Surrogate-model predictions

zinc-blende GaAs (F-43m), Br replacing an As atom paired with substitutional Sc on the Ga sublattice
functional: ML-HSE06
remark: shallow levels aren't counted
transition level above valence band (+2/0): 1 eV

bulk 2H-WS2, complex of lithium at a tungsten site and a hydrogen interstitial
functional: ML-estimated HSE06
binding energy (positive if they attract) (Fermi level at mid-gap): 2.15 eV

cubic BAs, Sc occupying one B site and Zn occupying one B site on neighbouring sites
functional: estimated HSE06
remark: shallow levels aren't counted
ε(+1/-1) − E_V: 0.25 eV

wurtzite AlN (P63mc), first-neighbour pair formed by a single Na atom replacing Al and Zr at a site normally held by Al
functional: ML-estimated HSE06
pair binding energy at total charge +1: 0.43 eV

C (Fd-3m), Bi_C-Zn_C complex
functional: ML-HSE06
binding energy of the complex formed via Bi_C(+1) + Zn_C(0) → Bi_C–Zn_C(+1): 4.04 eV

GeO2, Mn_int with charge 0, rutile
functional: ML-predicted r2SCAN
kinetic barrier to long-range diffusion: 0.42 eV

crystalline InGaZnO4, with Ga and Zn ordered in rows, Ag on Zn's site next to a vacancy of Zn
functional: surrogate HSE06
equilibrium binding energy at the valence band's top: 0.55 eV

cubic BN, F on N's site next to Nb on B's site
functional: surrogate HSE06
equilibrium binding energy at the valence band's top: -1.9 eV